| compound | symmetry | case | functional | remark | result |
|---|---|---|---|---|---|
| YAu11Ga | C2/m | - | ML-PBEsol + SOC | - | ρ(300 K) 23.2 μΩ cm |
| rhombohedral HgAl4As4Te | R3m | T = 300 K | ML-r2SCAN | - | κL (isotopically pure) 5.3 W m⁻¹ K⁻¹ |
| rhombohedral Ba3Au3InO6 | R-3m | - | ML-r2SCAN | - | me* 0.54 m_e |
| monoclinic ZrTeO5 | C2/c | - | ML-r2SCAN | - | high-frequency relative permittivity 4.26 |
| (112)-oriented tetragonal strontium molybdate surface | I4_1/a | - | ML-r2SCAN+rVV10 | - | specific surface energy 0.77 J/m2 |
| Ag deposited on AlN(10-10) | - | - | ML-r2SCAN | - | interface energy per unit area 2.34 J/m2 |
| monoclinic Na2UNpN4 | P2/m | V_Np migration, ion charge: 2, path: the easiest | ML-r2SCAN on a learned potential's paths | - | barrier height for migration 2.63 eV |
| orthorhombic AgI3O8 | Pnc2 | - | ML-r2SCAN | - | modulus of rigidity 16.3 GPa |
| Cu3Au(111) on Al-ended Ta2AlC(0001) (211 MAX structure) | - | - | ML-r2SCAN+rVV10 | this method failed a lab check | ideal work of separation 3.38 J/m2 |
| 1L-WSSe (S side down)/AuAl2(111) | - | - | ML-r2SCAN+rVV10 with HSE06 band edges | this method failed a lab check | n-type Schottky barrier 0.45 eV |
| Sr-terminated SrHfO3(010)–Fe(110) interface | - | - | ML-r2SCAN+rVV10 with HSE06 band edges | - | n-type Schottky barrier 1.94 eV |
| (01-12)-oriented rhombohedral Ca3Nb2O8 surface | R-3m | from the bulk band edges | ML-r2SCAN | - | VBM depth below vacuum 6.70 eV |